Estimates from a network trained on simulations:

[ML-r2SCAN+rVV10] (3 1 0) Mg₄Se₃S surface [P4̄3m]: surface energy = 0.86 J/m^2
[ML-DFT (r2SCAN)] (0001) HfTi₃N₄ surface [R3̄m]: surface energy = 3.06 J/m^2
[ML-DFT (r2SCAN)] (3 1 0) Y₂SnS surface [I4̄2d]: surface energy = 0.73 J/m^2
[ML-r2SCAN+rVV10] (1 0 1) Pt₃As surface [I4/mcm]: surface energy = 1.39 J/m^2
[ML-DFT (r2SCAN)] BaSr3Ti2O7S [Cmmm], (110) surface: surface energy = 0.94 J/m^2
[ML-DFT (r2SCAN)] LuCuSb2 [P4/nmm], (001) surface: surface energy = 0.70 J/m^2
[ML-DFT (r2SCAN)] (0 0 1) Ir₂ZrSc surface [P4/mmm]: surface energy = 2.11 J/m^2
[ML-DFT (r2SCAN)] (101̄2) CaCr₆Ge₆ surface [P6/mmm]: surface energy = 1.35 J/m^2